Estimated by a model fitted to DFT

## wurtzite GaN, substitutional C on the N site next to one Cl atom in place of a host N atom
ML-predicted HSE06 results
association energy for C_N(-1) + Cl_N(+2) → C_N–Cl_N(+1): 1 eV

## Si2N2O [Cmc21], P on O's site next to Te on O's site
ML-estimated HSE06 results
stabilization energy of the pair in P_O(0) + Te_O(0) → P_O–Te_O(0): 0.5 eV

## α-Al2O3, nearest-neighbor pair of strontium replacing an aluminum atom and beryllium replacing an aluminum atom
estimated HSE06 results
charge-conserving binding energy for Be_Al(0) + Sr_Al(-1) → Be_Al–Sr_Al(-1): 0.98 eV

## Hf0.5Zr0.5O2 in hafnia's polar orthorhombic form, with Hf and Zr in alternate (001) planes, Cu on Zr's site next to Si on Hf's site
ML-HSE06 results
binding energy of the pair in charge state -3: 0.75 eV

## cuprite Cu2O, Ba on Cu's site next to interstitial H
ML-estimated HSE06 results
binding energy evaluated at the conduction band's bottom: 0.88 eV

## β-Ga2O3 [C2/m], complex of the Nb-on-Ga substitution and substitutional F on the O site at nearest-neighbour separation
surrogate HSE06 results
binding energy for F_O(+1) + Nb_Ga(+1) → F_O–Nb_Ga(+2): -0.54 eV

## m-HfO2, one Ca atom in place of a host Hf atom immediately neighbouring substitutional Be on the Hf site
estimated HSE06 results
reaction energy gain for Be_Hf(+1) + Ca_Hf(0) → Be_Hf–Ca_Hf(+1): 1.53 eV

## low quartz (SiO2), nearest-neighbor pair of interstitial carbon and sulfur at an oxygen site
ML-HSE06 results
binding energy for all-neutral constituents: 1.07 eV

## bulk 2H-WSe2, substitutional Ag on the W site as a nearest neighbour of Al occupying one W site
ML-predicted HSE06 results
neutral binding energy: 0.98 eV

## zinc-blende GaAs, Li interstitial and a single O interstitial side by side
surrogate HSE06 results
binding energy evaluated at the conduction band's bottom: 0.26 eV

## CuAu-I ordered InGaAs2, one W atom in place of a host Ga atom next to one F atom in an interstitial position, an ordered alloy
ML-HSE06 results
binding energy associated with W_Ga(+2) + F_i(-1) → W_Ga–F_i(+1): 0.71 eV

## zinc-blende GaP, Zn_Ga-K_i complex
surrogate HSE06 results
neutral-state association energy: 2.74 eV

## zinc-blende InP, nearest-neighbor pair of an O atom at an interstitial site and interstitial F
ML-estimated HSE06 results
binding energy for E_F pinned at the valence band's top: 0.46 eV

## zinc-blende GaSb, gallium replacing an antimony atom beside copper replacing a gallium atom
surrogate HSE06 results
complex binding energy for total charge -2: 0.37 eV

## wurtzite ZnO [P63mc], Al_Zn-Mo_Zn complex
ML-predicted HSE06 results
binding energy (positive if they attract) (Fermi level at mid-gap): -0.95 eV

## rutile SnO2, Ba on Sn's site next to interstitial Na
estimated HSE06 results
binding energy at E_F = the conduction band's bottom: 1.12 eV

## magnesium monoxide, H at an interstitial site adjacent to vanadium at an interstitial site
ML-HSE results
binding energy Eb for H_i (q = +1) + vanadium_i (q = +3) ⇌ (H_i–vanadium_i) (q = +4) (> 0 is attractive): -1 eV

## zinc-blende SiGe [F-43m], B substituting for Si and a single N atom replacing Si side by side, an ordered alloy
surrogate HSE06 results
binding energy (positive if they attract) (B_Si(-1) + N_Si(-1) → B_Si–N_Si(-2)): -0.23 eV

## quartz-type GeO2, substitutional Mn on the Ge site in the first coordination shell of interstitial H
surrogate HSE06 results
reaction energy gain for Mn_Ge(-1) + H_i(+1) → Mn_Ge–H_i(0): 1.59 eV

## diamond-cubic Ge, interstitial O beside Ga replacing a Ge atom
ML-estimated HSE06 results
complex binding energy, Ga_Ge(-1) + O_i(0) → Ga_Ge–O_i(-1): 0.12 eV

## bulk 2H-MoS2, substitutional Li on the Mo site as a nearest neighbour of Fe substituting for Mo
ML-predicted HSE06 results
defect-pair binding energy for Fe_Mo(0) + Li_Mo(-3) → Fe_Mo–Li_Mo(-3): -0.1 eV

## diamond, interstitial N atom immediately neighbouring a single N atom replacing C
surrogate HSE06 results
binding energy for N_C(0) + N_i(-1) → N_C–N_i(-1): 2.66 eV

## wurtzite AlN, complex of Zn substituting for Al and Zr at an Al site
ML-predicted HSE06 results
binding energy for Zn_Al(0) + Zr_Al(+1) → Zn_Al–Zr_Al(+1): 0.16 eV

## rutile TiO2, C_Ti-La_Ti complex
ML-HSE06 results
binding energy (positive if they attract) (C_Ti(+1) + La_Ti(-1) → C_Ti–La_Ti(0)): 0.86 eV